Estimated by a model fitted to DFT

ML-r2SCAN+rVV10 predicts that SrZnF₄(001) (I4₁/a) deposited on AlInP₂(100) (P4̄m2) [zincblende (110)] has an ideal work of separation (W_sep) of 1.22 J m⁻².